Task: estimate the ML-r2SCAN with HSE06 band edges result for Zr replacing La (Zr(La)) in La4Al2O9 (P21/c) (remark: further charges may be stable).
Answer: donor level (0/+1) above Ev 5.1 eV

Q: What does ML-r2SCAN+rVV10 give for tetragonal Sr4P2O(001) on top of tetragonal CuInSe2(101) (remark: this method failed a lab check)?
A: The work of separation is 0.9 J/m².

Q: What does ML-DFT (r2SCAN) give for Li16ZrSn7O16 (P213) (remark: without LO-TO splitting)?
A: The highest Γ-point phonon frequency is 762 cm^-1.

Task: estimate the ML-DFT (r2SCAN) result for SrGe2O5 (Cmce).
Answer: effective hole mass 2.7 m₀

Task: estimate the ML-DFT (r2SCAN) result for Ga3UO6I3 (P63/m).
Answer: ion-clamped dielectric constant 4.6

Task: estimate the ML-DFT (r2SCAN) result for Y5Pt2Te12 (P4/mbm).
Answer: rigidity modulus 26 GPa

Q: What does ML-DFT (r2SCAN) give for LaTi2Si2 (Pm)?
A: The Drude plasma energy ħΩ_p is 1.7 eV.

Q: What does ML-hybrid DFT (HSE06) give for PdSbS (Pmn21)?
A: The estimated band-gap energy is 0.0 eV.

Task: estimate the ML-DFT (r2SCAN) result for the (011) surface of Zn3Cr2InFe3O12 (P-1).
Answer: ionisation energy 4.9 eV

Q: What does ML-r2SCAN+rVV10 give for R-3c RhF3(0001) on P-31m CdAs2O6(10-10) (remark: this method failed a lab check)?
A: The work of separation is 1.5 J/m².

Q: What does ML-r2SCAN+rVV10 give for Sn(100) on CaF2(110) (fluorite structure) (remark: this method failed a lab check)?
A: The work of separation is 0.3 J/m².

Q: What does ML-hybrid DFT (HSE06) give for Li2MnAlSe6 (C2)?
A: The estimated band-gap energy is 0.0 eV.